Ti₀.₇₉In₀.₂₁ (P6₃/mmc)? ML-estimated melting point is 1404 kelvin.